Q: What does ML-r²SCAN give for Sc₄Ag₃Co (P4/mmm, #123)?
A: The L* value is 68.5.

Task: estimate the ML-r²SCAN result for SrAg₂Al₅ (Immm, #71).
Answer: L* value 84.1

Task: estimate the ML-r²SCAN result for Ta₁₅Cu₅Ge₄ (C2/m, #12).
Answer: L* value 77.7

Q: What does ML-r²SCAN give for Zr₃Au₂ (I4/mmm, #139)?
A: The L* value is 77.9.

Q: What does ML-r²SCAN give for YMg₂Zn₂Ga₂ (R3̄m, #166)?
A: The L* value is 79.8.

Q: What does ML-r²SCAN give for La2PtAu3Ge4 (P-4m2)?
A: The L* value is 78.1.

Q: What does ML-r²SCAN give for CrRh₄ZnGa₂ (P4/mmm, #123)?
A: The L* value is 78.8.

Task: estimate the ML-r²SCAN result for CaCo₂In₃ (Cmcm, #63).
Answer: L* value 76.4

Task: estimate the ML-r²SCAN result for Ta₂Zn₁₁Ag₆Rh₅ (P4mm, #99).
Answer: L* value 81.9

Q: What does ML-r²SCAN give for ordered RuGe₀.₅Si₀.₅ (P4/mmm, #123)?
A: The L* value is 72.6.

Q: What does ML-r²SCAN give for Ti₂Rh₉Pt (P4̄, #81)?
A: The L* value is 87.0.

Task: estimate the ML-r²SCAN result for TaAlPt (Fmm2, #42).
Answer: L* value 77.9

Task: estimate the ML-r²SCAN result for FeNiPtAu (P4mm, #99).
Answer: L* value 83.6

Task: estimate the ML-r²SCAN result for Sc₄AgAuAl₂ (R3̄m, #166).
Answer: L* value 74.6

Q: What does ML-r²SCAN give for La₁₀Ga₅Ni₆ (P1̄, #2)?
A: The L* value is 79.0.

Q: What does ML-r²SCAN give for Ba₂Au₃Ga (Fmmm, #69)?
A: The L* value is 78.4.